# Machine-learning estimates for real and hypothetical materials (not simulated directly)

ML-HSE06 + SOC run on In0.375Ga0.625As0.8125Sb0.1875/In0.875Ga0.125P on InAs(001) (remark: this method failed a lab check) finished: CBO (In0.875Ga0.125P − In0.375Ga0.625As0.8125Sb0.1875) = 0.3 eV
ML-HSE06 + SOC run on Ge0.90625Si0.09375/Cd0.0625Zn0.9375Se heterojunction on GaP(001) (remark: this method failed a lab check) finished: CBO (Zn0.9375Cd0.0625Se − Si0.09375Ge0.90625) = 0.0 eV
ML-HSE06 + SOC run on Si0.875Ge0.125/Si0.46875Ge0.53125 on Si0.5Ge0.5(001) (remark: this method failed a lab check) finished: CBO (Si0.46875Ge0.53125 − Si0.875Ge0.125) = 0.4 eV
ML-HSE06 + SOC run on In0.8125Al0.1875As0.4375P0.5625/AlAs0.375Sb0.625 on InAs(110) (remark: this method failed a lab check) finished: CBO (AlAs0.375Sb0.625 − In0.8125Al0.1875As0.4375P0.5625) = 0.9 eV